Rough figures, taken from calculations and perturbed at random

[approximate HSE06] quartz (SiO2) [P3221], one As atom in place of a host Si atom and an extra O atom between lattice sites on neighbouring sites: fixed-charge binding energy (q = -1) = 3.31 eV
[approximate HSE06] monoclinic HfO2, S on O's site next to interstitial O (remark: S_O–O_i(+2) has rearranged away from the named sites; S_O–O_i(0) has rearranged away from the named sites): E(+2/0) − E_VBM = 2.63 eV
[approximate HSE06 hybrid DFT] 3C-silicon carbide [F-43m], interstitial vanadium diffusion, q = 0, unpaired electrons: 5 (remark: In r2SCAN, at the highest saddle, a mostly filled level lies 0.13 eV above the host's conduction edge, so with that method's gap the defect may not hold this charge there; If the spin changes on the way, to 3 unpaired electrons, the barrier in r2SCAN could be as low as 2.88 eV; If the spin changes on the way, to 3 unpaired electrons, the barrier in HSE06 could be as low as 2.90 eV; If the spin changes on the way, to 1 unpaired electrons, the barrier in r2SCAN in the smaller cell could be as low as 3.09 eV): migration barrier (in all three dimensions) = 3.66 eV